Machine-learning estimates, not calculations

Within ML-predicted r²SCAN+rVV10, F-43m GaN(110) on P-62m CaP(10-10) is found to have a work of separation of 1.8 J/m².
Within ML-predicted r²SCAN+rVV10, P2₁/c Sr₂B₂O₅ (001) grown on Pnma GdGaO₃ (001) is found to have a work of separation of 1.9 J/m².
Within ML-predicted r²SCAN+rVV10, Im3̄m Nb (110) grown on I4/mmm Sr₂TiO₄ (001) (remark: this method failed a lab check: work of separation) is found to have a work of separation of 1.6 J/m².
P-3m1 Mg3Sb2(0001) on P-421m BaTe3(101) was studied in ML-predicted r²SCAN+rVV10, where its work of separation equals 0.8 J/m².
Fm3̄m TbTe (100) grown on Fm3̄m RbBr (100) was studied in ML-predicted r²SCAN+rVV10 (remark: this method failed a lab check: work of separation), where its work of separation equals 0.3 J/m².
Within ML-predicted r²SCAN+rVV10, P-6m2 WN(0001) on P63/mmc V2AlC(0001) is found to have a work of separation of 7.2 J/m².
Within ML-predicted r²SCAN+rVV10, Fd3̄m NdPt₂ (110) grown on Ibam Ti₆Ge₅ (010) is found to have a work of separation of 3.5 J/m².
Within ML-predicted r²SCAN+rVV10, R3̄c LaCuO₃ (101̄4) grown on Pnma GdScO₃ (100) (remark: this method failed a lab check: work of separation) is found to have a work of separation of 3.1 J/m².
P4/nmm TaMoN (001) grown on P4₂/ncm AuI (001) was studied in ML-predicted r²SCAN+rVV10 (remark: this method failed a lab check: work of separation), where its work of separation equals 0.6 J/m².
Within ML-predicted r²SCAN+rVV10, Im-3m Na(100) on Pm-3m YPt3(110) is found to have a work of separation of 2.2 J/m².
Within ML-predicted r²SCAN+rVV10, Pm-3m YZn(110) on F-43m TiCoSb(110) (remark: this method failed a lab check: work of separation) is found to have a work of separation of 2.6 J/m².
Within ML-predicted r²SCAN+rVV10, I4̄2d AgAlSe₂ (101) grown on P4₂/mnm ZnF₂ (110) is found to have a work of separation of 0.5 J/m².
Within ML-predicted r²SCAN+rVV10, P3̄m1 PtSe₂ (0001) grown on Fm3̄m Ni (110) is found to have a work of separation of 2 J/m².
Within ML-predicted r²SCAN+rVV10, Fm3̄m Al (111) grown on P2₁/c As₂Se₃ (010) (remark: this method failed a lab check: work of separation) is found to have a work of separation of 0.4 J/m².
Fd3̄m PrMg₂ (100) grown on Pm3̄m BaZrO₃ (100) was studied in ML-predicted r²SCAN+rVV10 (remark: this method failed a lab check: work of separation), where its work of separation equals 1.9 J/m².
Within ML-predicted r²SCAN+rVV10, P4/mmm K₂PtCl₄ (201) grown on P4₂/nmc ZrO₂ (100) is found to have a work of separation of 0.6 J/m².
P4/nmm HfSiS(001) on F-43m BeSe(100) was studied in ML-predicted r²SCAN+rVV10 (remark: this method failed a lab check: work of separation), where its work of separation equals 1 J/m².
Fm3̄m ThN (110) grown on Pm3̄m LaAlO₃ (110) was studied in ML-predicted r²SCAN+rVV10 (remark: this method failed a lab check: work of separation), where its work of separation equals 2.6 J/m².
Pbcn Mo₂C (101) grown on Pnma PtSi (100) was studied in ML-predicted r²SCAN+rVV10, where its work of separation equals 3.8 J/m².
I4/mcm Pt3Ge(101) on R-3m YOF(0001) was studied in ML-predicted r²SCAN+rVV10 (remark: this method failed a lab check: work of separation), where its work of separation equals 0.4 J/m².
P6/mmm TaB₂ (101̄2) grown on P2₁3 CoSi (100) was studied in ML-predicted r²SCAN+rVV10, where its work of separation equals 3.7 J/m².
F4̄3m GaAs (111)B grown on R3̄m RbLuSe₂ (0001) was studied in ML-predicted r²SCAN+rVV10, where its work of separation equals 0.5 J/m².
Within ML-predicted r²SCAN+rVV10, the CuAu (101)/HfSi (210) interface (remark: this method has passed no lab check, and failed one on pairs that react) is found to have a work of separation of 2.9 J/m².
Ga(010) on Ta-ended Ta2N(0001) (ε-Fe2N structure) was studied in ML-predicted r²SCAN+rVV10 (remark: this method has passed no lab check, and failed one on pairs that react), where its work of separation equals 3.7 J/m².